A fitted model's guesses for real and hypothetical materials (not simulated directly):

[ML-r2SCAN+rVV10] Cu(111) on MgB-ended MgB2(10−14) (aluminium diboride structure) (remark: this method failed a lab check): work of separation W_sep = 2.57 J/m²
[ML-r²SCAN] KMnSi2Sn2As5 [P4/nmm] (remark: without LO-TO splitting): highest phonon wavenumber at q = 0 (without LO–TO splitting) = 410 cm-1
[ML-r2SCAN+rVV10] melt-quenched amorphous S53Te34Sn9B4 (remark: a learned potential made the glass): formation energy per atom (E_form) = -0.06 eV per atom
[ML-HSE] CaI2 (100) surface [No. 12], from the bulk band edges: ionization potential = 7.25 eV
[ML-r²SCAN] Y2Ta4Ga3In [No. 10]: estimated band gap = 0.00 eV
[ML-r²SCAN] SrCa3Si2 [No. 26] (remark: without LO-TO splitting): highest phonon wavenumber at q = 0 (without LO–TO splitting) = 265 cm-1
[ML-r2SCAN+rVV10] Cu16Se3S9 [No. 156]: modulus of rigidity = 21.8 GPa
[an ML model of the study of adsorption in HSE06+D4 (starting from r2SCAN's structures)] Zn3Cr3P6W5O33 (01-15) surface [No. 146]: adsorption energy E_ads of OH calculated using HSE06 with the D4 dispersion correction = -1.39 eV
[ML-RPBE] Zr3Se2Sb (010) surface [No. 63]: RPBE adsorption energy of N = -1.29 eV
[ML-r²SCAN] SrRh6Si4 [P-6m2]: formation energy per atom = -0.92 eV per atom
[ML-r2SCAN+U] SrAlSiO5 [No. 15]: modulus of rigidity = 50 GPa
[ML-r²SCAN] LiSrRhF6 [No. 149]: estimated band gap = 2.79 eV
[ML-r2SCAN+rVV10] amorphous Sb14Ge25Te50S11 (remark: a learned potential made the glass): E-modulus = 22.5 GPa
[ML-r²SCAN] KLiGdF5 [No. 14]: ε_s = 7.6
[ML-r²SCAN] Sr in Pt at 900 K: grain-boundary segregation free energy ΔG_seg = -1.44 eV
[ML-r²SCAN] TiO2 [Pca21], (111) surface, from the bulk band edges: ionization potential = 7.46 eV